Rough figures, taken from calculations and perturbed at random

Task: estimate the approximate HSE06 result for the point defect Ti_Al in sapphire (alumina).
Answer: (−/0) charge transition level above the VBM 6.73 eV

Task: estimate the approximate HSE06 result for the (B_Si–Al_Si) defect complex in alpha-quartz silica (P3221) (remark: the host may rearrange around Al_Si–B_Si(+1); the host may rearrange around Al_Si–B_Si(0)).
Answer: (0/+) charge transition level above the VBM 0.04 eV